| compound | space group | method | incompressibility K [GPa] |
|---|---|---|---|
| trigonal MgBiF6 | P-31c | ML-r2SCAN | 28 |